Rough figures, taken from calculations and perturbed at random.

The approximate DFT-r2SCAN result for the upper-bound migration barrier for 3D percolation of Cr diffusing interstitially in α-quartz germanium dioxide (+2 charge state, unpaired electrons: 4) is about 1.64 eV.
The most negative segregation energy for Al in Ni at 650 K, according to approximate DFT-r2SCAN, is about -0.30 eV.
Approximate DFT-HSE06 puts the metastable transition level ε(+2/+1) measured down from the CBM for the Cl-vacancy pair (Cl_Te–V_Te) in zinc telluride (F-43m) (remark: the host may rearrange around Cl_Te–v_Te(+1)) at 2.3 eV.
For S_As at the In0.25Ga0.75As/GaAs(001) interface (1.56×10¹⁴ per cm²), we find the approximate DFT-r2SCAN segregation energy from bulk In0.25Ga0.75As to be -0.01 eV.
